According to ML-DFT-r2SCAN, Cs2Mg10Ti4Ga12O37 (space group Pm) has an estimated least direct gap of 3.52 eV.